Surrogate-model predictions

With ML-r2SCAN+rVV10, we obtain for the tetragonal Cu2ZnGeS4(001)/hexagonal MoS2(0001) interface a work of separation of 0.4 J/m².

With ML-r2SCAN+rVV10, we obtain for I41/a SrMoO4(001) on I4/mmm Sr4As2O(001) a work of separation of 0.6 J/m².

With ML-r2SCAN+rVV10, we obtain for the tetragonal Cu2HgSiTe4(110)/monoclinic As2S3(010) interface a work of separation of 0.3 J/m².

With ML-r2SCAN+rVV10, we obtain for the cubic BaNbO3(111)/rhombohedral MoB2(10-14) interface a work of separation of 2.4 J/m².

Calculations on the hexagonal ZnO(10-10)/pyroxene-type BiGaO3(100) interface with ML-r2SCAN+rVV10 yield a work of separation of 1.6 J/m².

With ML-r2SCAN+rVV10, we obtain for the cubic LaNi2(100)/bct In(001) interface a work of separation of 2.4 J/m².

With ML-r2SCAN+rVV10, we obtain for P-3m1 Sc2C(0001) on P63/mmc MoTe2(0001) (remark: this method failed a lab check: work of separation) a work of separation of 1.6 J/m².

With ML-r2SCAN+rVV10, we obtain for the hexagonal Ti(10-10)/orthorhombic AuSn4(001) interface a work of separation of 3.2 J/m².

Calculations on the L12 Ni3Si(111)/cubic ScSb(100) interface with ML-r2SCAN+rVV10 yield a work of separation of 2.2 J/m².

Calculations on the cubic ZnTe(111)A/cubic GaSb(111)B interface with ML-r2SCAN+rVV10 yield a work of separation of 1.6 J/m².

Calculations on the tetragonal Nb5Si3(110)/cubic RbI(100) interface with ML-r2SCAN+rVV10 (remark: this method failed a lab check: work of separation) yield a work of separation of 0.7 J/m².

Calculations on the rhombohedral Bi2Te3(0001)/cubic SrO(100) interface with ML-r2SCAN+rVV10 yield a work of separation of 0.4 J/m².

Calculations on the GdFeO3-type SrRuO3(010)/cubic CaS(100) interface with ML-r2SCAN+rVV10 (remark: this method failed a lab check: work of separation) yield a work of separation of 2.5 J/m².

Calculations on the rhombohedral RbNdSe2(10-14)/orthorhombic RuSb2(110) interface with ML-r2SCAN+rVV10 yield a work of separation of 0.5 J/m².

Calculations on P-3m1 Sb2Te(0001) on I4/mmm Dy2O2Te(103) with ML-r2SCAN+rVV10 (remark: this method failed a lab check: work of separation) yield a work of separation of 0.3 J/m².

With ML-r2SCAN+rVV10, we obtain for the monoclinic Sr2Ru3O10(10-1)/tetragonal CuAu(001) interface a work of separation of 2.5 J/m².

With ML-r2SCAN+rVV10, we obtain for the orthorhombic SrSnO3(010)/orthorhombic SiS2(010) interface a work of separation of 0.4 J/m².

With ML-r2SCAN+rVV10, we obtain for the face-centered cubic Pd(100)/rock-salt ThGe(100) interface a work of separation of 3.8 J/m².

Calculations on the CuAu-I-type MnPt(110)/tetragonal Zr2Si(211) interface with ML-r2SCAN+rVV10 yield a work of separation of 3.9 J/m².

With ML-r2SCAN+rVV10, we obtain for the CsCl-type TiRe(111)/cubic PrH2(110) interface a work of separation of 2.9 J/m².

Calculations on the rhombohedral Ti2O3(0001)/trigonal Sc2C(0001) interface with ML-r2SCAN+rVV10 yield a work of separation of 1.7 J/m².

With ML-r2SCAN+rVV10, we obtain for P4/mbm Nb3B2(110) on Fm-3m TaC(100) a work of separation of 3.9 J/m².

Calculations on La(001) deposited on Li2SiO3(100) (lithium metasilicate structure) with ML-r2SCAN+rVV10 (remark: this method failed a lab check: a work of adhesion's change between two substrates) yield a work of separation of 0.7 J/m².

With ML-r2SCAN+rVV10, we obtain for the α-Co2Si(101)/tetragonal W2B(101) interface a work of separation of 5.7 J/m².